Output of a DFT surrogate for real and hypothetical materials

[ML-DFT-r2SCAN] BaMgHf6S12 (C2/m), (001) surface: E_ads of H2O (r2SCAN) = -1.10 eV
[ML-RPBE] Ba12MnCu6 (R-3), (0001) facet: oxygen adsorption energy calculated with the RPBE functional = -2.16 eV